Values estimated by a neural network for possibly hypothetical materials.

We ran ML-r2SCAN+U shifted to the HSE06 gap on MnNbCrO6 in P42nm and found that its refractive index at 589 nm is 2.68.

When CdEr2O14S2Te2 in P-1, no. 2 is calculated with ML-r2SCAN shifted to the HSE06 gap, the refractive index at 589 nm is 1.83.

When Cs4Rb2BiSb in P1 is calculated with ML-r2SCAN+rVV10 shifted to the HSE06 gap, the refractive index at 589 nm is 2.44.

We ran an ML model of an independent-particle absorption spectrum (r2SCAN, shifted to HSE06's gap) on S2Sc2Se in R-3m, no. 166 and found that its refractive index at 589 nm is 2.87.

We ran ML-r2SCAN+rVV10 shifted to the HSE06 gap on H6MgO16S4 in P-1, no. 2 and found that its refractive index at 589 nm is 1.55.

We ran ML-r2SCAN shifted to the HSE06 gap on K2ScNb5O15 in P4/mbm and found that its refractive index at 589 nm is 2.31.

We ran ML-r2SCAN shifted to the HSE06 gap on ordered K0.75Na0.25H in Pmmn, no. 59 and found that its refractive index at 589 nm is 1.64.

When NiTaBO5 in P-42m is calculated with ML-r2SCAN shifted to the HSE06 gap, the refractive index at 589 nm is 2.09.

We ran ML-r2SCAN+rVV10 shifted to the HSE06 gap on Se2S in C2 and found that its refractive index at 589 nm is 3.37.

When F6FrLi in R-3m, no. 166 is calculated with ML-r2SCAN shifted to the HSE06 gap, the refractive index at 589 nm is 1.91.

We ran ML-r2SCAN+rVV10 shifted to the HSE06 gap on C16H40Cl6Mg4O5 in I-4, no. 82 and found that its refractive index at 589 nm is 1.58.

We ran ML-r2SCAN shifted to the HSE06 gap on AgGe2O4 in I41/a and found that its refractive index at 589 nm is 2.25.

When GeO16Ti7 in Cm, no. 8 is calculated with ML-r2SCAN shifted to the HSE06 gap, the refractive index at 589 nm is 2.33.

When CuGaIF3 in P1 is calculated with ML-r2SCAN+rVV10 shifted to the HSE06 gap, the refractive index at 589 nm is 1.87.

When CaLu2O4 in C2/m, no. 12 is calculated with ML-r2SCAN shifted to the HSE06 gap, the refractive index at 589 nm is 1.93.

We ran ML-r2SCAN+U+rVV10 shifted to the HSE06 gap on Ca3NiO8 in R-3m, no. 166 and found that its refractive index at 589 nm is 2.64.

We ran ML-r2SCAN shifted to the HSE06 gap on Ni2O6PtTi in I4/m, no. 87 and found that its refractive index at 589 nm is 2.66.

We ran ML-r2SCAN+U shifted to the HSE06 gap on LiMnPaO5 in C2/c and found that its refractive index at 589 nm is 2.32.

When C11H12F2N2OS in P-1, no. 2 is calculated with ML-r2SCAN+rVV10 shifted to the HSE06 gap, the refractive index at 589 nm is 1.79.

We ran ML-r2SCAN+rVV10 shifted to the HSE06 gap on C11H12Br2N2Pd in P-1, no. 2 and found that its refractive index at 589 nm is 1.94.

When O7STeZn2 in P21, no. 4 is calculated with ML-r2SCAN shifted to the HSE06 gap, the refractive index at 589 nm is 1.82.

We ran ML-r2SCAN+rVV10 shifted to the HSE06 gap on C3H5ClBr2N4S in C2/c, no. 15 and found that its refractive index at 589 nm is 1.96.

When CoMnO6Y2 in C2/m, no. 12 is calculated with ML-r2SCAN+U shifted to the HSE06 gap, the refractive index at 589 nm is 2.49.

When C10H10Cl2N2O2 in P21 is calculated with ML-r2SCAN+rVV10 shifted to the HSE06 gap, the refractive index at 589 nm is 1.81.